{"formula": "Cu3C", "sg": "Pm-3m, cubic", "case": "migration of the copper interstitial, ion charge: 1, path: the easiest", "xc": "ML-HSE06 on a learned potential's paths", "migration barrier [eV]": 0.48}
{"formula": "CuSe2", "sg": "Pa-3", "case": "Cu migration by the vacancy mechanism, path: the easiest", "xc": "ML-r2SCAN on a learned potential's paths", "migration barrier [eV]": 1.03}
{"formula": "Sr2SeS", "sg": "R3", "case": "Sr migration by the interstitial mechanism, charge: 2, path: the easiest", "xc": "ML-r2SCAN+rVV10 on a learned potential's paths", "migration barrier [eV]": 0.88}
{"formula": "Sb2Se2Te", "sg": "R-3m, rhombohedral", "case": "tellurium vacancy (V_{Te}) diffusion, ion charge: -2, path: the easiest", "xc": "ML-r2SCAN+rVV10 on a learned potential's paths", "migration barrier [eV]": 1.06}
{"formula": "TlBi2Te4", "sg": "R-3m", "case": "Te migration by the interstitial mechanism, path: the easiest", "xc": "ML-r2SCAN on a learned potential's paths", "migration barrier [eV]": 0.35}
{"formula": "SrPbHfGeO6", "sg": "F-43m, cubic", "case": "hafnium vacancy (V_{Hf}) diffusion, ion charge: 3, path: the easiest", "xc": "ML-HSE06 on a learned potential's paths", "migration barrier [eV]": 3.78}
{"formula": "Cd3ZnTe4", "sg": "P-43m, cubic", "case": "migration of the tellurium interstitial, path: the easiest", "xc": "ML-r2SCAN+rVV10 on a learned potential's paths", "migration barrier [eV]": 0.22}
{"formula": "InAlSb2", "sg": "P-4m2, tetragonal", "case": "migration of the aluminum interstitial, ion charge: 3, path: the easiest", "xc": "ML-r2SCAN+rVV10 on a learned potential's paths", "migration barrier [eV]": 0.80}
{"formula": "BaCaCu2P2", "sg": "P-3m1, trigonal", "case": "migration of the calcium interstitial, path: the easiest", "xc": "ML-r2SCAN on a learned potential's paths", "migration barrier [eV]": 0.95}
{"formula": "LaRhSe3", "sg": "Pnma, orthorhombic", "case": "lanthanum vacancy (V_{La}) diffusion, ion charge: 3, path: the easiest", "xc": "ML-r2SCAN+rVV10 on a learned potential's paths", "migration barrier [eV]": 2.16}
{"formula": "Sc2Zn2Ge3", "sg": "Pmma, orthorhombic", "case": "migration of the germanium interstitial, path: the easiest", "xc": "ML-r2SCAN on a learned potential's paths", "migration barrier [eV]": 0.34}
{"formula": "calcium orthogermanate (Ca2GeO4)", "sg": "P21/c, monoclinic", "case": "calcium vacancy (V_{Ca}) diffusion, ion charge: 2, path: the easiest", "xc": "ML-HSE06 on a learned potential's paths", "migration barrier [eV]": 1.25}
{"formula": "CuSc2O4", "sg": "Cmcm, orthorhombic", "case": "migration of the oxygen interstitial, ion charge: -2, path: the easiest", "xc": "ML-r2SCAN on a learned potential's paths", "migration barrier [eV]": 0.83}
{"formula": "rocksalt beryllium oxide", "case": "oxygen vacancy (V_{O}) diffusion, ion charge: -2, path: the easiest", "xc": "ML-r2SCAN on a learned potential's paths", "migration barrier [eV]": 2.15}
{"formula": "Y6CTe5", "sg": "C2/m, monoclinic", "case": "yttrium vacancy (V_{Y}) diffusion, path: the easiest", "xc": "ML-r2SCAN on a learned potential's paths", "migration barrier [eV]": 1.84}
{"formula": "cadmium germanium phosphide (CdGeP2)", "sg": "I-42d, tetragonal", "case": "cadmium vacancy (V_{Cd}) diffusion, ion charge: 2, path: the easiest", "xc": "ML-r2SCAN on a learned potential's paths", "migration barrier [eV]": 0.90}